Estimates for ideal, clean interfaces

Fm-3m Pd(110) on P2/c ScNbO4(110)
functional: surrogate r2SCAN+rVV10
remark: this method failed a lab check: work of separation
ideal work of separation (W_sep): 1.09 J/m2

hexagonal TaGe2 (10-10) with a monoclinic TaSe3 (001) overlayer
functional: surrogate r2SCAN+rVV10
ideal work of separation (W_sep): 1.53 J/m2

cubic Ca (111) with a hexagonal NbN (10-10) overlayer
functional: surrogate r2SCAN+rVV10
ideal work of separation (W_sep): 2.4 J/m2

tetragonal NbGa3 (101) with an orthorhombic WTe2 (001) overlayer
functional: surrogate r2SCAN+rVV10
ideal work of separation (W_sep): 0.84 J/m2

orthorhombic Cu3Al (001) with a cubic V (100) overlayer
functional: surrogate r2SCAN+rVV10
ideal work of separation (W_sep): 3.45 J/m2

Pmmn Ag3Sn(001) on Fm-3m VN(100)
functional: surrogate r2SCAN+rVV10
ideal work of separation (W_sep): 1.09 J/m2

rhombohedral CsICl2 (12-32) with a tetragonal In (001) overlayer
functional: surrogate r2SCAN+rVV10
remark: this method failed a lab check: work of separation
ideal work of separation (W_sep): 0.71 J/m2

tetragonal TiAl (001) with a tetragonal CuAu (110) overlayer
functional: surrogate r2SCAN+rVV10
ideal work of separation (W_sep): 3.92 J/m2

α-cristobalite-type SiO2 (001)–AgMg (110) interface
functional: surrogate r2SCAN+rVV10
remark: this method failed a lab check: a work of adhesion's change between two substrates
separation work: 1.86 J/m2

tetragonal SrZnF4 (101) with a hexagonal SrAs (10-10) overlayer
functional: surrogate r2SCAN+rVV10
ideal work of separation (W_sep): 1.57 J/m2

cubic Cs2ZrCl6 (110) with an orthorhombic LaRh (010) overlayer
functional: surrogate r2SCAN+rVV10
remark: this method failed a lab check: work of separation
ideal work of separation (W_sep): 0.38 J/m2

R-3m Bi4Se3(0001) on P63/mmc LaSeF(0001)
functional: surrogate r2SCAN+rVV10
remark: this method failed a lab check: work of separation
ideal work of separation (W_sep): 0.52 J/m2